However they are worded, all statements below give machine-learned estimates of the named method's results, not calculations or measurements. Some random noise has been added.

When interstitial Ti added to a vacancy with three S on neighbouring lattice sites in Si is treated with estimated HSE, the capture energy (drop in energy on adding one neutral interstitial to the neutral cluster) is 1.8 eV.
The estimated HSE data give the interstitial binding energy (relative to the existing neutral cluster and a distant neutral interstitial, positive if bound) for the S_i defect trapped by a dopant-vacancy complex of composition BV in α-Ge as about 3.61 eV.
For a system consisting of an interstitial Cu atom held at a single BV defect in Ge, the estimated HSE trapping energy (energy released when the neutral cluster binds one more neutral interstitial) is 3.5 eV.
For a system consisting of the (In(Si) + Ta(i)) complex in diamond cubic silicon (Fd-3m, No. 227), the estimated HSE binding energy (positive if they attract) (between neutral defects) is 1.3 eV.
As for a substitutional rhenium impurity adjacent to a substitutional sulfur impurity in diamond cubic silicon (Fd-3m, no. 227), the binding energy Eb (neutral pair from neutral constituents, positive = bound) with estimated HSE comes out at 1.9 eV.
Estimated sequential binding energy (energy with which the preformed neutral cluster holds one further neutral interstitial) for diamond cubic Si (Fd-3m) containing a single Au interstitial attached to a vacancy decorated with three Te on adjacent substitutional sites (estimated HSE): 2.4 eV.
Based on estimated HSE, the stepwise interstitial binding energy for W at an interstitial site bound to the As3V cluster in silicon (remark: all defects neutral) is estimated at 2.13 eV.
For the interstitial trapping energy (energy before capture minus energy after, neutral charge states throughout) for interstitial S trapped by a vacancy with four B on neighbouring lattice sites in silicon, the estimated HSE value is 5.1 eV.
The estimated HSE E$_b$ (isolated defects minus complex) for neutral pair from neutral constituents for a complex of a Cr dopant on a Si site and a Sb dopant on a Ge site in zinc-blende Si$_{0.5}$Ge$_{0.5}$ (an ordered alloy) is 1.7 eV.
In the case of a defect pair of a substitutional tellurium impurity and interstitial palladium in diamond cubic Si (Fd-3m), the complex binding energy for neutral defects (energy released on pairing) from estimated HSE is about 0.80 eV.
With the estimated HSE functional, the trapping energy (energy released when the neutral cluster binds one more neutral interstitial) for the Sb2V cluster in Ge after capturing W at an interstitial site works out to 1.9 eV.
System: the S–Ru complex (S_Si–Ru_Si) in zinc-blende Si0.5Ge0.5 (an ordered alloy); functional: estimated HSE; binding energy Eb for neutral pair from neutral constituents (positive if bound): about 1.47 eV.
For a nearest-neighbor Si$_\text{Ge}$–Pt$_\text{i}$ pair in diamond-cubic germanium (Fd$\bar{3}$m, No. 227), the binding energy (positive if they attract) (between neutral defects) at the estimated HSE level of theory is about 0.0 eV.
Method: estimated HSE; property: complex binding energy (neutral defects, > 0 is attractive); structure: Agᵢ-Cr_{Si} in diamond cubic Si; value: about 2.8 eV.
